## chalcopyrite GaLiSe2
ML-DFT-r2SCAN results
isotropic average of the lattice thermal conductivity tensor at 300 K without isotopic disorder (phonon Boltzmann equation, r2SCAN meta-GGA): 10.5 W m⁻¹ K⁻¹